| crystal | space group | theory | mean sound speed [km/s] |
|---|---|---|---|
| Ca2IrRhGa4 | Amm2 | ML-r2SCAN meta-GGA | 2.34 |
| Au3Co2Mn4La10Sr5 | Pmmn | ML-r2SCAN meta-GGA | 1.74 |
| O6GaSn2 | R3m | ML-r2SCAN meta-GGA | 3.32 |
| Ba2SF2 | I4/mmm | ML-r2SCAN meta-GGA | 2.45 |
| Bi5ZnLa3 | P6_3/mcm | ML-r²SCAN+rVV10 | 1.65 |
| SnSr2RaO | P4/mmm | ML-r²SCAN+rVV10 | 2.63 |
| Zn3RhLa4 | P4/mmm | ML-r2SCAN meta-GGA | 1.91 |
| MgHgLaS3 | P2_1/m | ML-r2SCAN meta-GGA | 2.30 |